Machine-learning estimates, not calculations

Task: estimate the estimated r²SCAN+rVV10 result for K2Se3(110) (Cmc21) on NiF2(100) (P42/mnm).
Answer: work of separation (WoS) 0.46 J m⁻²

Task: estimate the estimated r²SCAN+rVV10 result for AcCl3(10-10) (P63/m) on RbTmO2(10-14) (R-3m).
Answer: work of separation (WoS) 0.59 J m⁻²

Q: What does estimated r²SCAN+rVV10 give for Mo(100) (Im-3m) on AgGaS2(110) (I-42d) (remark: this method failed a lab check: work of separation)?
A: The work of separation (WoS) is 2.89 J m⁻².

Q: What does estimated r²SCAN+rVV10 give for Pd2Si(10-10) (P-62m) on Nb2C(201) (Pnma)?
A: The work of separation (WoS) is 3.56 J m⁻².